Estimates, from a fitted model

Columns: ML-estimated Debye characteristic temperature [K]; ML-estimated formation enthalpy [eV/atom]
GdHf2As2: 251 -1.2
SnSb₃Ir: 254 -0.32
ReRuCoCr: 427 -0.01
YCuSb₂: 223 -0.71
Ta₀.₉Ru₁.₁: 298 -0.30
Ca₃Fe₃Si₃S₁₃: 333 -1.2
Y₂Cu₀.₉₇P₃Pt₀.₀₃: 375 -1.2
Bi0.06Pr0.94AsS: 307 -1.7
SrSm₂: 148 0.00
CeGePd₂: 202 -0.9
Ba₂CdSb₂ (P6₃/mmc): 182 -1.0
ZrNbTa: 195 -0.05
Ta₂V₃.₄Si₀.₆: 371 -0.25
Mo₂O₃ (molybdenum(III) oxide): 499 -1.9
BaCaSi: 245 -0.50
LiScSe₂: 302 -1.8
Ba₃Ta₆N₈O₆: 374 -2.1
Zr10Ir2N5: 371 -1.4
Y₂Al₃S₄O₃: 459 -2.6
YFe4B5O15: 588 -2.4
Mg3Sb0.995Bi0.9751Sn0.0199Te0.01: 197 -0.42
Nb₀.₅₂Pb₀.₄₈: 238 0.01
LuCuSb₂: 202 -0.62
BaGeTe₂Cu₂Se₂: 206 -0.72